## Sr2PdO3(001) on a Sm2O2S(0001) substrate
ML-r2SCAN+rVV10 results
remark: this method failed a lab check
work of separation: 0.9 J m-2

## α-W(110) on a Cu3Al(100) substrate
ML-r2SCAN+rVV10 results
remark: this method failed a lab check
work of separation: 4.4 J m-2

## ThP(100) on a BaO2(001) substrate
ML-r2SCAN+rVV10 results
remark: this method failed a lab check
work of separation: 3.8 J m-2

## ScAl3(100) on a MgTiO3(0001) substrate, lattice match 2
ML-r2SCAN+rVV10 results
remark: this method failed a lab check
work of separation: 1.2 J m-2

## SrCaGe(100) on a RbLuS2(10-11) substrate
ML-r2SCAN+rVV10 results
remark: this method failed a lab check
work of separation: 0.6 J m-2

## Fm-3m NaCl(110) on C2/m Ga4GeO8(001)
ML-r2SCAN+rVV10 results
remark: this method failed a lab check
work of separation: 0.7 J m-2

## Cmce P(010) on Fd-3m Ge(100)
ML-r2SCAN+rVV10 results
remark: this method failed a lab check
work of separation: 0.7 J m-2

## VN(100) on a Sr2SnS4(010) substrate, lattice match 3
ML-r2SCAN+rVV10 results
remark: this method failed a lab check
work of separation: 0.6 J m-2